Estimates from a network trained on simulations for known or invented materials (not first-principles results).

We ran ML-r2SCAN+rVV10 on orthorhombic LuKCl4 (space group Pbcn) (at 300 K) and found that its κ_L (isotopically pure) is 0.6 W/m-K.
When tetragonal CrB2O6 (space group I-42m) (at 300 K) is calculated with ML-DFT (r2SCAN), the κ_L (isotopically pure) is 6 W/m-K.
We ran ML-DFT (r2SCAN) on NdOCl (space group P4/nmm) and found that its average lattice thermal conductivity κ_L at 300 K without isotope scattering (Boltzmann transport equation, r2SCAN) is 6 W/m-K.
When orthorhombic BaNaBr3 (space group Cmcm) is calculated with ML-DFT (r2SCAN), the average lattice thermal conductivity κ_L at 300 K without isotope scattering (Boltzmann transport equation, r2SCAN) is 0.6 W/m-K.
When monoclinic MgLa6RaO10 (space group P2_1) (at 300 K) is calculated with ML-DFT (r2SCAN), the κ_L (isotopically pure) is 1.9 W/m-K.
We ran ML-DFT (r2SCAN) on monoclinic ZnSiAsP (space group Cc) (temperature: 300) and found that its average lattice thermal conductivity κ_L at 300 K without isotope scattering (Boltzmann transport equation, r2SCAN) is 23 W/m-K.
We ran ML-r2SCAN+U on orthorhombic NiLaB3O7 (space group Cmme) (at 300 K) and found that its κ_L (isotopically pure) is 11 W/m-K.
We ran ML-r2SCAN+rVV10 on rhombohedral Bi2AuCs5 (space group R-3m) (at 300 K) and found that its κ_L (isotopically pure) is 0.32 W/m-K.
We ran ML-DFT (r2SCAN) on YSnBO5 (space group P31) (at 300 K) and found that its κ_L (isotopically pure) is 3.0 W/m-K.
We ran ML-DFT (r2SCAN) on TbBi2O4Cl (space group P4/mmm) (at 300 K) and found that its κ_L (isotopically pure) is 7 W/m-K.
When tetragonal AlGa2P3 (space group I-4m2) is calculated with ML-r2SCAN+rVV10, the average lattice thermal conductivity κ_L at 300 K without isotope scattering (Boltzmann transport equation, r2SCAN) is 54 W/m-K.
We ran ML-r2SCAN+rVV10 on orthorhombic Sn2Sr4Te4S3 (space group Cmcm) (at 300 K) and found that its κ_L (isotopically pure) is 1.0 W/m-K.